Estimates for ideal, clean interfaces

Task: estimate the ML-estimated r2SCAN+rVV10 result for the cubic ScPt$_{3}$(100)/monoclinic Sr$_{2}$Ru$_{3}$O$_{10}$(10$\bar{1}$) interface.
Answer: work per unit area to separate the interface into two free surfaces 3.72 J m⁻²

Task: estimate the ML-estimated r2SCAN+rVV10 result for Immm V3B4(001) on Pnma PtSi(100).
Answer: work per unit area to separate the interface into two free surfaces 4.08 J m⁻²

Task: estimate the ML-estimated r2SCAN+rVV10 result for the hexagonal SrPd$_{5}$(11$\bar{2}$1)/ε-ZnO$_{2}$H$_{2}$(001) interface (remark: this method failed a lab check: work of separation).
Answer: work per unit area to separate the interface into two free surfaces 1.39 J m⁻²

Q: What does ML-estimated r2SCAN+rVV10 give for Fd-3m YNi2(110) on P63/mmc ZrNi3(10-10)?
A: The work per unit area to separate the interface into two free surfaces is 3.95 J m⁻².